{"compound": "K₂Zn₂Cu₄Si₂Se₅S₈", "space_group": "P1", "method": "ML-r2SCAN", "clamped-ion dielectric permittivity ε(∞)": 6.50}
{"compound": "ordered MgTe₀.₂₅Se₀.₅S₀.₂₅", "space_group": "Pmn2₁", "method": "ML-r²SCAN, without spin-orbit coupling, over all directions", "electron effective mass m* [m_e]": 0.233}
{"compound": "BaMgGa₄O₈", "space_group": "P3̄1m", "method": "ML-HSE06", "estimated bandgap [eV]": 4.77}
{"compound": "amorphous Se-Ge-Ga (16 at.% Ge and 6 at.% Ga, balance Se)", "method": "ML-r2SCAN", "remark": "a learned potential made the glass", "static dielectric constant ε_0": 8.7}
{"compound": "Ba2U2O7", "space_group": "Fd-3m", "system": "at 300 K", "method": "ML-r2SCAN", "κ_L (isotopically pure) [W/mK]": 2.74}
{"compound": "AgCd₂InSb₄", "space_group": "Cc", "method": "ML-HSE06", "clamped-ion dielectric permittivity ε(∞)": 18.8}
{"compound": "amorphous La-Ta-O (cation ratio La:Ta = 83:17)", "method": "an ML model of a learned potential", "volumetric mass density [g/cm³]": 6.09}
{"compound": "BaAl₂H₈", "space_group": "R3̄m", "method": "ML-r²SCAN+U", "remark": "without LO-TO splitting", "top zone-centre optical mode [cm⁻¹]": 1882}